Crystal & Space group & Functional & Result \\
\hline
ReCu2 (0001) & P-3m1 & ML-r²SCAN & electron work function 4.6 eV \\
La16C7SbS8 & P-1 & ML-HSE & estimated energy gap 0.0 eV \\